ML-r²SCAN+D3 predicts that glassy GeAsSbS (atomic ratio Ge:As:Sb:S = 7:29:19:45) (remark: a learned potential made the glass) has a formation energy of -0.1 eV/atom. ML-DFT (r2SCAN) predicts that ScMnTaO6 [P21/c, #14] has a bulk modulus B of 208 GPa. ML-DFT (r2SCAN) predicts that LaAgIn2 [Cmcm, #63] has an ωp of 3.3 eV. ML-r²SCAN+rVV10 predicts that glassy Si29.6In4.4O65.9 (remark: a learned potential made the glass) has a density ρ of 2.7 g/cc. ML-r²SCAN with HSE06 band edges gives a C-on-As substitution in BeSnAs2 [I-42d, #122] (remark: further charges may be stable) a donor level (0/+1) above Ev of 0.0 eV. ML-r²SCAN+rVV10 with HSE06 band edges predicts that the Ni(110)/WSe2 monolayer contact (remark: this method failed a lab check) has an n-type SBH of 0.8 eV. ML-DFT (r2SCAN) predicts that PrHg [Pm-3m, #221] has a shear modulus of 20 GPa. ML-DFT (r2SCAN) gives AcSiSe3 [P21/c, #14] a r2SCAN high-frequency relative permittivity of 6.4. ML-DFT (r2SCAN) predicts that Hf5Pd4P4 [I4/m, #87] has an ωp of 2.7 eV. ML-r²SCAN with HSE06's shift gives glassy Ti17.7In12.2W4.1O66 (remark: a learned potential made the glass; this method failed a lab check) an estimated optical band gap Eg from the Tauc plot of 3.9 eV. ML-HSE06 on a learned potential's paths predicts that Se interstitial migration in CaSe3 [P-421m, #113] (ion charge: 1, path: the easiest) has a migration barrier of 0.3 eV. ML-DFT (r2SCAN) predicts that Sc5Mg2 [I4/mmm] has a heat of formation of 0.0 eV/atom. ML-DFT (r2SCAN) gives a-SiO2/(Lu,Sr)Ox/a-HfO2 (Lu:Sr = 50:50 in the interlayer) (remark: a learned potential made the glass; this method failed a lab check; the HfO2 is largely crystalline) a change in threshold voltage of -0.75 V. ML-r²SCAN+rVV10 predicts that glassy ZrAlCH (atomic ratio Zr:Al:C:H = 20:17:9:54, ρ = 2.213 g/cm³) (remark: a learned potential made the glass) has a Young's modulus of elasticity of 132 GPa. ML-DFT (r2SCAN) gives Sc3HfCo8 [R3m, #160] a shear modulus of 48 GPa. ML-hybrid DFT (HSE06) gives a Li interstitial defect in Y2Se3 [Fddd, #70] (remark: further charges may be stable) a donor level (0/+1) above Ev of 2.1 eV.